LaMg3Zr5Cu2Bi2 (R-3m)
functional: ML-r²SCAN
visible transmittance T_vis at a film thickness of 10 nm: 22.5 %

Pd5Al3 intermetallic (Cmmm, orthorhombic)
functional: ML-r²SCAN
visible transmittance T_vis at a film thickness of 10 nm: 31.3 %

La2Ga3Ir6 intermetallic (P-62m, hexagonal)
functional: ML-r²SCAN
visible transmittance T_vis at a film thickness of 10 nm: 19.2 %

Pd3Al2Ga2 intermetallic (Immm, orthorhombic)
functional: ML-r²SCAN
visible transmittance T_vis at a film thickness of 10 nm: 31.4 %

ScAg6Zn5 intermetallic (Cmmm, orthorhombic)
functional: ML-r²SCAN
visible transmittance T_vis at a film thickness of 10 nm: 20.3 %

BaPd2InAl intermetallic (P4/nmm, tetragonal)
functional: ML-r²SCAN
visible transmittance T_vis at a film thickness of 10 nm: 40.6 %

InSn2TePS (P-6m2, hexagonal)
functional: ML-r2SCAN+rVV10
visible transmittance T_vis at a film thickness of 10 nm: 21.6 %

Sr5Pd2Zn5 intermetallic (C2/m, monoclinic)
functional: ML-r²SCAN
visible transmittance T_vis at a film thickness of 10 nm: 46.3 %

V3Os2Ga intermetallic (P4/mmm, tetragonal)
functional: ML-r²SCAN
visible transmittance T_vis at a film thickness of 10 nm: 13.3 %

ScZrCuSi (F-43m)
functional: ML-r²SCAN
visible transmittance T_vis at a film thickness of 10 nm: 27.2 %

VCr2Fe9Ni7 (C2/m)
functional: ML-r²SCAN
visible transmittance T_vis at a film thickness of 10 nm: 15.0 %

Ba2CoAg4Al3 intermetallic (P-4m2, tetragonal)
functional: ML-r²SCAN
visible transmittance T_vis at a film thickness of 10 nm: 33.4 %